Crystal	Symmetry	System	Method	Remark	Result
Mn3Zn3Fe2As8	No. 189	-	ML-DFT-r2SCAN	-	bulk resistivity at room temperature 85 micro-ohm cm
fcc Pd (111)/trigonal CaCd2Sb2 (0001)	-	-	ML-r2SCAN+rVV10 with HSE06 band edges	this method failed a lab check	Schottky barrier Φ_n 0.4 eV
TiCuZnPt	No. 47	-	ML-DFT-r2SCAN	-	predicted energy band gap 0.0 eV
glassy Ti0.58Nb0.24Zr0.18O2.12	-	-	ML-DFT-r2SCAN	a learned potential made the glass	static k value 28
C16H30Al2Ag2O2	No. 5	-	ML-r2SCAN+rVV10	-	electron effective mass 3 mₑ
CaLaAgTe3	No. 11	H_{i}, in the growth that favours it most	ML-r2SCAN+rVV10 with HSE06 band edges	further charges may be stable	defect formation enthalpy with the Fermi energy at midgap 1.7 eV
Ca2ReWO6	P21/c	-	ML-r2SCAN+U+rVV10	without LO-TO splitting	top zone-centre optical mode 762 cm⁻¹
Ni (001) bonded to Sc2Si2O7 (110)	-	-	ML-r2SCAN+rVV10	this method failed a lab check	W_sep 1.3 J m-2
monolayer MoSSe (Se side down) on Au(111)	-	-	ML-r2SCAN+rVV10 with HSE06 band edges	this method failed a lab check	Schottky barrier Φ_n 0.9 eV
amorphous Al70Ti30 oxide	-	-	ML-r2SCAN+rVV10	a learned potential made the glass	Young's modulus 151 GPa
K6SnBr8	No. 225	-	ML-r2SCAN+U+rVV10	-	electron effective mass 1.0 mₑ
glassy B0.53Ge0.24Ti0.23O1.74	-	-	ML-r2SCAN with HSE06's shift	a learned potential made the glass; this method failed a lab check	predicted Tauc gap energy E_T 4.7 eV
NaSmW2O8	No. 82	-	ML-DFT-r2SCAN	-	static relative permittivity 11
NbRh3/GaAs (110) interface	-	-	ML-DFT-r2SCAN	-	interfacial energy γ 0.7 J m-2
Fe8Mn2O15	R32	(0001) surface	ML-r2SCAN+U	-	γ_surf 1.1 J m-2
Ba3Pd7B2	No. 166	-	ML-DFT-r2SCAN	-	predicted energy band gap 0.0 eV
V6Bi10Sb3Se2 (0 0 1) surface	No. 99	-	ML-DFT-r2SCAN	-	γ_surf 0.3 J m-2
Dy2CuAl2	C2/m	-	ML-DFT-r2SCAN	4f levels left out	predicted energy band gap 0.0 eV
LaSbO3	P21/m	-	ML-r2SCAN+rVV10	-	formation energy -2.7 eV atom⁻¹
Tl3Bi2CrS6 (1 1 1) surface	No. 12	-	ML-DFT-r2SCAN	-	γ_surf 0.3 J m-2
Na8HfGe3N3	R-3m	-	ML-DFT-r2SCAN	-	bulk resistivity at room temperature 31 micro-ohm cm
NaSr2IrO6	No. 14	-	ML-DFT-r2SCAN	-	modulus of rigidity 42 GPa
Li2ZnS2	No. 156	Zn_{Li}, in the growth that favours it most	ML-r2SCAN with HSE06 band edges	further charges may be stable	defect formation enthalpy with the Fermi energy at midgap 0.0 eV
glassy Sn0.26Ge0.38Te0.2S0.16	-	-	ML-r2SCAN+rVV10	a learned potential made the glass	formation energy per atom 0.0 eV atom⁻¹